ScCoLiSn (P4332) was studied in ML-hybrid DFT (HSE06), where its predicted band gap equals 0.2 eV.
ordered Sr2.5Ca0.5MnSe2S2 (Cc) was studied in ML-hybrid DFT (HSE06), where its predicted band gap equals 3.1 eV.
Within ML-hybrid DFT (HSE06), ReOsSi2P (Pbcn) is found to have a predicted band gap of 1.1 eV.
Within ML-hybrid DFT (HSE06), C12H26F2N6O12Pd (P-1) is found to have a predicted band gap of 4.4 eV.
ordered Hf0.5Ti0.5O2 (Pca21) was studied in ML-hybrid DFT (HSE06), where its predicted band gap equals 4.7 eV.
Within ML-hybrid DFT (HSE06), Mg7 Sr2 (R-3m) is found to have a predicted band gap of 0.0 eV.
As2 Be1 Sn1 (P-4m2) was studied in ML-DD-r²SCANH with spin-orbit coupling, where its predicted band gap equals 0.9 eV.
SrFe3I2Cl2O18 (P1) was studied in ML-hybrid DFT (HSE06), where its predicted band gap equals 3.4 eV.
C3H6NO5PZn (P21/c) was studied in ML-hybrid DFT (HSE06), where its predicted band gap equals 6.6 eV.
Within ML-hybrid DFT (HSE06), As2 Mn1 Na1 O7 (C2) is found to have a predicted band gap of 2.7 eV.
Within ML-hybrid DFT (HSE06), As3 Ni12 Sb2 V4 (Pnma) is found to have a predicted band gap of 0.0 eV.
Within ML-hybrid DFT (HSE06), Cl6 H1 Sb1 (P-1) is found to have a predicted band gap of 3.1 eV.
Within ML-DD-r²SCANH with spin-orbit coupling, O10 Se2 Sr6 Zr3 (C2/c) is found to have a predicted band gap of 4.3 eV.
Within ML-hybrid DFT (HSE06), Se5 Tb2 Zr1 (Pnma) (remark: 4f levels left out) is found to have a predicted band gap of 1.5 eV.
Sr8SnGe7S16 (P63/m) was studied in ML-hybrid DFT (HSE06), where its predicted band gap equals 2.0 eV.
Bi2 K2 O6 V1 (C2/m) was studied in ML-hybrid DFT (HSE06), where its predicted band gap equals 2.7 eV.